InGaAs (In fraction 0.75)/In<sub>0.3125</sub>Ga<sub>0.6875</sub>As<sub>0.1875</sub>Sb<sub>0.8125</sub> grown on In<sub>0.3125</sub>Ga<sub>0.6875</sub>Sb(001)
functional: ML-HSE06 with spin–orbit coupling
remark: this method failed a lab check
electron barrier from In<sub>0.75</sub>Ga<sub>0.25</sub>As into In<sub>0.3125</sub>Ga<sub>0.6875</sub>As<sub>0.1875</sub>Sb<sub>0.8125</sub>: 0.53 eV

Al<sub>0.1875</sub>Ga<sub>0.8125</sub>As<sub>0.75</sub>Sb<sub>0.25</sub>/ZnCdS (Zn fraction 0.0625) grown on GaP<sub>0.625</sub>Sb<sub>0.375</sub>(110)
functional: ML-HSE06 with spin–orbit coupling
remark: this method failed a lab check
electron barrier from Al<sub>0.1875</sub>Ga<sub>0.8125</sub>As<sub>0.75</sub>Sb<sub>0.25</sub> into Zn<sub>0.0625</sub>Cd<sub>0.9375</sub>S: -0.68 eV